Surrogate-model predictions:

Formula, Space group, Functional, Reflectance (550 nm) [%]
Sr3AsS2, "Immm, orthorhombic", ML-r²SCAN, 13.6
Lu6RhIr2Au, "R3, rhombohedral", ML-r²SCAN, 48.0
Ba3Zn4In2, C2/m, ML-r²SCAN+rVV10, 49.7
Hf2MoB4, "Immm, orthorhombic", ML-r²SCAN, 50.8
Sc6CoRh2, "Fmmm, orthorhombic", ML-r²SCAN, 44.6
Y4SnBiTe2, "P3m1, trigonal", ML-r²SCAN+rVV10, 36.8
Rh3Al3Si, "R-3m, rhombohedral", ML-r²SCAN, 49.9
Zr9Ta5Fe2Co2Mo3, P-1, ML-r²SCAN, 57.0